Rough figures, taken from calculations and perturbed at random

Calculations on Al_Zr-Si_Zr in monoclinic zirconia (P21/c, monoclinic) with approximate HSE (remark: the host may rearrange around Al_Zr–Si_Zr(+2); the host may rearrange around Al_Zr(+1)) yield a binding energy (positive if they attract) (Al_Zr(+1) + Si_Zr(+1) → Al_Zr–Si_Zr(+2)) of 0.72 eV. Calculations on N on O's site next to a vacancy of Ga in β-Ga2O3 (C2/m) with approximate HSE (remark: N_O–v_Ga can rearrange into a lower defect; v_Ga can rearrange into a lower defect) yield a binding energy (positive if they attract) (N_O(0) + v_Ga(-3) → N_O–v_Ga(-3)) of -0.1 eV. Calculations on N_i-N_i in diamond cubic silicon (Fd-3m, cubic) with approximate HSE yield a binding energy (positive if they attract) (between neutral defects) of 3.81 eV. With approximate HSE, we obtain for V_Mo-H_i in 2H-molybdenum disulfide (P63/mmc, hexagonal) a binding energy (positive if they attract) (v_Mo(-1) + H_i(+1) → v_Mo–H_i(0)) of 1.37 eV.